# Machine-learning estimates (not first-principles results)

We ran ML-r²SCAN on TiMnSB (F-43m, no. 216) and found that its shear elastic modulus is 111 GPa.
We ran ML-r2SCAN with HSE06 band edges on zirconium on the yttrium site in Ra3Y2O6 (I4/mmm, no. 139) (remark: further charges may be stable) and found that its transition level ε(0/+) measured from the VBM is 3.5 eV.
When amorphous Hf20Al11.7Zr6O47.3N14.9 is calculated with ML-r2SCAN+rVV10 (remark: a learned potential made the glass), the ΔEf is -3.1 eV/atom.
When Mg3Lu2Mo3N10(0001) surface (P6_3/mmc, no. 194) is calculated with ML-r²SCAN, the specific surface energy is 1.1 J m⁻².
We ran ML-r2SCAN+rVV10 with HSE06 band edges on a ZnGeN2(100)/CaMgC2O6(10-14) stack and found that its valence-band offset (ZnGeN2 minus CaMgC2O6) is 2.0 eV.
We ran ML-r²SCAN on SrCa3S4 (Cmmm, no. 65) (absolute temperature 300 K) and found that its phonon thermal conductivity of the isotopically pure crystal is 11 W m⁻¹ K⁻¹.
When In2Cr3F8 (P-1, no. 2) is calculated with ML-r2SCAN+U, the effective mass of electrons is 1.5 m_0.
When Ba2ZrScPtO8(210) surface (Fm-3m, no. 225) is calculated with ML-r²SCAN, the specific surface energy is 1.4 J m⁻².
When Zr2Rh6Al (C2/m) is calculated with ML-r²SCAN, the Drude plasma energy ħΩ_p is 3.3 eV.
When TiSe2/MoSSe monolayer (Se side down) is calculated with ML-r2SCAN+rVV10, the unrelaxed interfacial cleavage energy is 0.3 J m⁻².
When Ga(010) on LaScO3(010) (orthorhombic perovskite structure) is calculated with ML-r2SCAN+rVV10 with HSE06 band edges, the φBn is 2.6 eV.
When a film of Nb3Ga2 on 6H-SiC(0001) is calculated with ML-r2SCAN with HSE06 band edges (remark: this method failed a lab check), the φBn is 0.9 eV.
We ran ML-r²SCAN on a film of crystalline NbZrN2 on a-ZrO2 (remark: a learned potential made the glass) and found that its work of separation with slabs frozen at the interface geometry is 2.4 J m⁻².
When a V2C(010)/ZnO2H2(001) Schottky contact is calculated with ML-r2SCAN+rVV10 with HSE06 band edges (remark: this method failed a lab check), the φBn is 0.9 eV.
When BrLaPdIr (Amm2, no. 38) is calculated with ML-r²SCAN, the K0 is 51 GPa.
We ran ML-r²SCAN on the (100) surface of CrScTe4 (C2/m) and found that its electron work function is 5.5 eV.